| Compound | Method | Remark | Result |
|---|---|---|---|
| Zn0.4375Cd0.5625Se/In0.3125Al0.6875As0.75Sb0.25 on InP(110) | ML-HSE06 + spin-orbit coupling | this method failed a lab check | valence band offset ΔE$_v$ (positive if lower in In$_{0.3125}$Al$_{0.6875}$As$_{0.75}$Sb$_{0.25}$) -0.94 eV |
| Si$_{0.75}$Ge$_{0.25}$/GaP$_{0.6875}$Sb$_{0.3125}$ heterostructure grown on AlP(001) | ML-HSE06 + spin-orbit coupling | this method failed a lab check | valence band offset ΔE$_v$ (positive if lower in GaP$_{0.6875}$Sb$_{0.3125}$) -0.46 eV |
| In0.9375Al0.0625As0.875Sb0.125/In0.3125Al0.1875Ga0.5As on InP(110) | ML-HSE06 + spin-orbit coupling | this method failed a lab check | valence band offset ΔE$_v$ (positive if lower in In$_{0.3125}$Al$_{0.1875}$Ga$_{0.5}$As) 0.38 eV |
| Al0.8125Ga0.1875As/Ga0.9375Al0.0625P on AlAs0.875Sb0.125(110) | ML-HSE06 + spin-orbit coupling | this method failed a lab check | valence band offset ΔE$_v$ (positive if lower in Ga$_{0.9375}$Al$_{0.0625}$P) -0.14 eV |
| AlAs/In0.8125Ga0.1875P on Al0.5625Ga0.4375P(001) | ML-HSE06 + spin-orbit coupling | this method failed a lab check | valence band offset ΔE$_v$ (positive if lower in In$_{0.8125}$Ga$_{0.1875}$P) -0.19 eV |
| In$_{0.375}$Al$_{0.3125}$Ga$_{0.3125}$As/Hg$_{0.1875}$Cd$_{0.8125}$S heterostructure grown on Ge(001) | ML-HSE06 + spin-orbit coupling | this method failed a lab check | valence band offset ΔE$_v$ (positive if lower in Hg$_{0.1875}$Cd$_{0.8125}$S) 1.14 eV |
| Ge/ZnS$_{0.125}$Se$_{0.625}$Te$_{0.25}$ heterostructure grown on GaAs(110) | ML-HSE06 + spin-orbit coupling | this method failed a lab check | valence band offset ΔE$_v$ (positive if lower in ZnS$_{0.125}$Se$_{0.625}$Te$_{0.25}$) 1.16 eV |
| Al$_{0.1875}$Ga$_{0.8125}$As$_{0.4375}$P$_{0.5625}$/Al$_{0.25}$Ga$_{0.75}$As$_{0.5625}$Sb$_{0.4375}$ heterostructure grown on GaAs(001) | ML-HSE06 + spin-orbit coupling | this method failed a lab check | valence band offset ΔE$_v$ (positive if lower in Al$_{0.25}$Ga$_{0.75}$As$_{0.5625}$Sb$_{0.4375}$) -0.76 eV |
| In$_{0.625}$Al$_{0.375}$As/Zn$_{0.1875}$Cd$_{0.1875}$Hg$_{0.625}$S$_{0.3125}$Se$_{0.6875}$ heterostructure grown on Ge(110) | ML-HSE06 + spin-orbit coupling | this method failed a lab check | valence band offset ΔE$_v$ (positive if lower in Zn$_{0.1875}$Cd$_{0.1875}$Hg$_{0.625}$S$_{0.3125}$Se$_{0.6875}$) 0.32 eV |
| Si/Al$_{0.5625}$Ga$_{0.4375}$As$_{0.4375}$Sb$_{0.5625}$ heterostructure grown on InP(001) | ML-HSE06 + spin-orbit coupling | this method failed a lab check | valence band offset ΔE$_v$ (positive if lower in Al$_{0.5625}$Ga$_{0.4375}$As$_{0.4375}$Sb$_{0.5625}$) -0.13 eV |
| In$_{0.3125}$Ga$_{0.6875}$P/Hg$_{0.5625}$Zn$_{0.125}$Mg$_{0.3125}$S$_{0.875}$Se$_{0.125}$ heterostructure grown on GaP$_{0.6875}$Sb$_{0.3125}$(001) | ML-HSE06 + spin-orbit coupling | this method failed a lab check | valence band offset ΔE$_v$ (positive if lower in Hg$_{0.5625}$Zn$_{0.125}$Mg$_{0.3125}$S$_{0.875}$Se$_{0.125}$) 0.58 eV |
| ZnS$_{0.6875}$Te$_{0.3125}$/GaAs$_{0.5}$Sb$_{0.5}$ heterostructure grown on GaSb(001) | ML-HSE06 + spin-orbit coupling | this method failed a lab check | valence band offset ΔE$_v$ (positive if lower in GaAs$_{0.5}$Sb$_{0.5}$) -0.71 eV |